Estimates, from a fitted model

For each compound: ML-estimated Debye temperature [kelvin]; ML-estimated volume per atom [Å³]
Au$_2$Sn$_2$Yb = 160, 23.0
Rh$_3$In = 290, 15.15
thulium cobalt silicide (TmCo2Si2) = 440, 14.46
Zn$_3$V$_4$CaO$_{12}$ = 600, 10.08
Mo$_6$CdNd$_6$SrO$_{23}$ = 440, 13.27
Ti$_{1.7}$Ni$_2$Sn$_{1.3}$ = 350, 15.29
Dy$_{0.58}$Ba$_{0.36}$Se$_{0.4}$O$_{1.6}$ = 320, 16.07
Ti$_{0.76}$Ta$_{0.24}$C = 780, 10.58
HfGeIr = 290, 16.37
Fe1.51Rh0.49 = 370, 12.88
LuC3B2 = 560, 9.47
Ni1.0368Pt0.0432Ge = 370, 13.42
Al2Cr3C = 460, 11.67
ErNCu = 360, 14.36
AgNa$_3$Se$_2$ = 210, 25.7
InLi$_3$N$_2$ = 580, 10.13
PbEuLa (Pnma) = 170, 34.3
MnEuY$_2$O$_5$ = 400, 13.55
AlKSi = 350, 25.9
TiTa2W = 280, 17.29
Pd$_2$VSi = 250, 13.86
Y$_2$S$_{0.15}$O$_{2.85}$ = 490, 15.02
PtAlZr = 290, 17.48
Bi$_2$Ni$_2$La = 190, 21.8
Nb0.23W0.77Si2 = 630, 13.67
Fe$_{2.92}$Ge$_{1.02}$Te$_{0.8}$Mg$_{1.2}$ = 330, 15.70
GdAl$_{0.3}$Si$_{1.7}$ = 350, 19.50
Ir$_{0.7735}$Pd$_{0.1365}$Se$_2$ = 220, 19.51
chalcopyrite SnMgSb$_2$ = 220, 33.6
RuCr$_2$RbO$_8$ = 270, 16.06
Ba$_{0.92}$Mg$_{0.08}$NiS$_2$ = 310, 21.4